Surrogate-model predictions

tetragonal ZrO2 (P4_2/nmc, tetragonal), interstitial Co (Co(i)) diffusion, charge state +1
functional: ML-DFT (r2SCAN)
migration barrier: 2 eV

SiC (P63mc), Mn migration by the interstitial mechanism, 4H, charge +1
functional: estimated DFT (r2SCAN)
migration barrier: 3.32 eV